According to ML-r2SCAN, Y3PtZn8 in R3m has a mean interband ε2 from 800 to 2500 nm of 49.3.
According to ML-r2SCAN, In<sub>5</sub>ScLa<sub>4</sub> in #123 has a mean interband ε2 from 800 to 2500 nm of 40.7.
According to ML-r2SCAN, Hf2Sc3In10Pd40 in R-3m has a mean interband ε2 from 800 to 2500 nm of 37.8.
According to ML-r2SCAN, Mg4IrPd2 in R-3m has a mean interband ε2 from 800 to 2500 nm of 38.3.
At the ML-r2SCAN+rVV10 level, AsTeSe<sub>3</sub> in #11 shows a mean interband ε2 from 800 to 2500 nm of 12.8.
At the ML-r2SCAN level, W3PtC in R-3c shows a mean interband ε2 from 800 to 2500 nm of 53.1.
At the ML-r2SCAN level, Zn5SnSe in P4/mmm shows a mean interband ε2 from 800 to 2500 nm of 43.7.
At the ML-r2SCAN level, Ni<sub>26</sub>MnCs<sub>3</sub>As<sub>7</sub> in #38 shows a mean interband ε2 from 800 to 2500 nm of 38.6.
According to ML-r2SCAN, NdHoMg5Ni5Au2 in P3m1 has a mean interband ε2 from 800 to 2500 nm of 42.8.
At the ML-r2SCAN+rVV10 level, Zn4GaBi2Ir6Pd2 in Cmc21 shows a mean interband ε2 from 800 to 2500 nm of 45.3.
At the ML-r2SCAN level, Sn<sub>3</sub>UPm in #59 shows a mean interband ε2 from 800 to 2500 nm of 36.6.
According to ML-r2SCAN, ZrBa<sub>6</sub>Sb in #200 has a mean interband ε2 from 800 to 2500 nm of 23.1.
At the ML-r2SCAN level, Y13Sc2Zn2Ga6Fe4 in Amm2 shows a mean interband ε2 from 800 to 2500 nm of 35.9.
According to ML-r2SCAN, Co<sub>3</sub>NbTa<sub>2</sub> in #166 has a mean interband ε2 from 800 to 2500 nm of 57.0.
According to ML-r2SCAN, Ti<sub>2</sub>Mg<sub>5</sub>Y in #71 has a mean interband ε2 from 800 to 2500 nm of 43.4.
According to ML-r2SCAN, SrPd2In in P63/mmc has a mean interband ε2 from 800 to 2500 nm of 14.5.